# Machine-learning estimates for materials that may not exist (not simulated directly)

Compound	Symmetry	Method	Result
Ca9O2Br14	No. 147	ML-r2SCAN meta-GGA	ε∞ 3.2
CsCo(SO4)2	No. 14	ML-r2SCAN meta-GGA	me* 13 mₑ